1. trigonal MnCoAs2 (manganese cobalt arsenide) in P-3m1, trigonal: ML-r2SCAN bulk/shear modulus ratio 1.77